{"compound": "tetragonal Sn4ZnMn", "space_group": "I4/mcm, tetragonal", "method": "ML-r2SCAN", "plasma frequency [eV]": 3.82}
{"compound": "monoclinic Zr5HfN3", "space_group": "C2/m, monoclinic", "method": "ML-PBEsol", "predicted band gap [eV]": 0.00}
{"compound": "InGe2I5", "space_group": "R3", "method": "ML-r2SCAN+rVV10", "hole mass [m_e]": 0.66}
{"compound": "cubic ZnCd3Te4", "space_group": "P-43m, cubic", "system": "single Cd ↔ Zn site swap, charge: 0", "method": "ML-r2SCAN", "energy to exchange two nearby atoms [eV]": -0.06}
{"compound": "Sr2La2O5", "space_group": "Cmce", "system": "interstitial S", "method": "an ML model of the study of a defect (r2SCAN, against HSE06's band edges)", "remark": "further charges may be stable", "defect's formation energy in mid-gap, under the growth that favours it [eV]": 3.46}
{"compound": "cubic AuZn (110) on a cubic BP (110) substrate", "method": "ML-r2SCAN+rVV10 with HSE06 band edges", "remark": "this method failed a lab check", "electron barrier [eV]": 1.34}
{"compound": "rhombohedral CoSiSe3", "space_group": "R-3, rhombohedral", "method": "ML-r2SCAN+rVV10", "electron effective mass [electron masses]": 1.37}
{"compound": "monoclinic NpYK2S3O", "space_group": "C2/c, monoclinic", "method": "ML-r2SCAN+rVV10", "electron effective mass [electron masses]": 0.63}
{"compound": "cubic TaGe2", "space_group": "Pa-3, cubic", "system": "(100) slab", "method": "an ML model of the study of adsorption in HSE06 (starting from r2SCAN's structures)", "adsorption energy of H by HSE06 [eV]": -0.23}
{"compound": "orthorhombic Co2InTe8Br2", "space_group": "Pmma, orthorhombic", "method": "ML-r2SCAN+rVV10", "shear modulus [GPa]": 15.1}
{"compound": "spinel MgSc2S4 (110) on a pyrochlore La2Zr2O7 (110) substrate", "method": "ML-r2SCAN+rVV10 with HSE06 band edges", "valence offset (film less substrate) [eV]": 1.26}
{"compound": "orthorhombic AlInCaO4", "space_group": "Pnma, orthorhombic", "system": "(121) slab", "method": "ML-r2SCAN", "ionization energy [eV]": 5.79}
{"compound": "orthorhombic Au2MgBa", "space_group": "Pnma, orthorhombic", "method": "ML-r2SCAN", "predicted band gap [eV]": 0.00}
{"compound": "alpha-Al", "system": "dilute Si dopant", "method": "ML-r2SCAN", "heat of solution from its element [eV]": 0.66}
{"compound": "In (101) contact to single-layer MoSe2", "method": "ML-r2SCAN+rVV10", "unrelaxed work of separation [J/m²]": 0.44}
{"compound": "orthorhombic ZrHfSr4O8", "space_group": "Pmm2, orthorhombic", "system": "at 300 kelvin", "method": "ML-r2SCAN+rVV10", "isotopically pure lattice thermal conductivity [W/(m K)]": 3.8}
{"compound": "tetragonal Sn3Ba4O10", "space_group": "I4/mmm, tetragonal", "system": "Si substituting for Sn", "method": "ML-r2SCAN with HSE06 band edges", "remark": "further charges may be stable", "transition level above valence band (0/-1) [eV]": 3.61}
{"compound": "rhombohedral Sb", "space_group": "R-3m, rhombohedral", "system": "dilute Zr dopant", "method": "ML-r2SCAN+rVV10", "heat of solution from its element [eV]": 0.27}
{"compound": "KTaO3/Sr0.5Pb0.5Hf0.5Ti0.5O3 on SrTiO3(001)", "method": "an ML model of a dielectric-dependent hybrid with spin–orbit coupling", "remark": "this method failed a lab check", "electron barrier from the first layer into the second [eV]": 0.75}
{"compound": "monoclinic TaInPbO5", "space_group": "C2/c, monoclinic", "method": "ML-r2SCAN", "formation energy [eV per atom]": -2.21}
{"compound": "orthorhombic Ni17Si9", "space_group": "Amm2, orthorhombic", "system": "neutral Ni vacancy, in the nickel-rich limit", "method": "ML-r2SCAN", "formation energy [eV]": 0.47}
{"compound": "P-4m2 AlInP2(001) [zincblende (100)] on P4/mmm MnPt(001)", "method": "ML-r2SCAN+rVV10", "remark": "this method failed a lab check", "work of separation [J/m²]": 2.42}
{"compound": "Au (111)/C49-structured HfSi2 (101) interface", "method": "ML-r2SCAN+rVV10", "remark": "this method failed a lab check", "work of separation [J/m²]": 2.50}
{"compound": "Ca9Mg4AlIn10Ge6Rh3", "space_group": "C2/m", "method": "ML-r2SCAN", "shear modulus [GPa]": 36.9}